Crystal  Symmetry  Case  Theory  Remark  Result
AuNi2W  #160  -  ML-r²SCAN  -  shear modulus 67 GPa
Fm-3m NiSi2(111)/R-3m Ba3Nb2O8(0001) stack  -  -  ML-r2SCAN+rVV10 with HSE06 band edges  this method failed a lab check  electron barrier 2.79 eV
Al2InC3  P-4  (001) surface  ML-r2SCAN+rVV10  -  work function 4.21 eV
TiN(001) on Ta-terminated Ta2AlC(0001)  -  -  ML-r2SCAN+rVV10  this method failed a lab check  work of separation 2.99 J/m²